Q: What does ML-r2SCAN meta-GGA give for a (1 1 1)-oriented surface of BiCs4Sb3 (No. 4)?
A: The ionization potential (IP) is 2.37 eV.

Task: estimate the ML-r²SCAN+D4 result for a (1 0 0)-oriented surface of Mo2O5Cl2 (No. 15).
Answer: ionization potential (IP) 8.25 eV

Task: estimate the ML-r²SCAN+U+rVV10 result for a (0 1 0)-oriented surface of NiSeO4 (No. 63).
Answer: ionization potential (IP) 8.66 eV

Task: estimate the ML-r²SCAN+rVV10 result for a (1 0 0)-oriented surface of W7Se10S12 (No. 1).
Answer: ionization potential (IP) 5.39 eV

Q: What does ML-r2SCAN meta-GGA give for the (131) surface of CaBiZnO2(SbO4) (Cmcm)?
A: The ionization potential (IP) is 6.02 eV.

Q: What does ML-r2SCAN meta-GGA give for the (110) surface of Sr27SSe26 (F-43m)?
A: The ionization potential (IP) is 4.63 eV.

Task: estimate the ML-r2SCAN meta-GGA result for a (10-12)-oriented surface of Mn2CaN2 (No. 164).
Answer: ionization potential (IP) 2.80 eV

Q: What does ML-r2SCAN meta-GGA give for a (1 1 -1)-oriented surface of Rb4B9S9 (No. 2)?
A: The ionization potential (IP) is 4.94 eV.

Task: estimate the ML-r²SCAN+rVV10 result for a (1 1 -1)-oriented surface of PdCuZnSr2O6 (No. 1).
Answer: ionization potential (IP) 4.30 eV

Task: estimate the ML-r2SCAN meta-GGA result for a (1 0 0)-oriented surface of ZnCd2S3 (No. 36).
Answer: ionization potential (IP) 6.40 eV

Task: estimate the ML-r2SCAN meta-GGA result for a (1 1 -2)-oriented surface of Sn2La2SiO9 (No. 12).
Answer: ionization potential (IP) 6.34 eV

Task: estimate the ML-r2SCAN meta-GGA result for a (1 1 0)-oriented surface of Mo3K2O10 (No. 15).
Answer: ionization potential (IP) 7.36 eV

Task: estimate the ML-r2SCAN meta-GGA result for a (0 1 1)-oriented surface of HfCuTlS3 (No. 62).
Answer: ionization potential (IP) 4.58 eV

Task: estimate the ML-r²SCAN+rVV10 result for a (01-11)-oriented surface of Fe2CdS4 (No. 164).
Answer: ionization potential (IP) 5.77 eV

Q: What does ML-r2SCAN meta-GGA give for the (130) surface of SrHf2O5 (Immm)?
A: The ionization potential (IP) is 5.51 eV.

Task: estimate the ML-r²SCAN+rVV10 result for a (1 1 1)-oriented surface of NbK3TeS3 (No. 62).
Answer: ionization potential (IP) 4.44 eV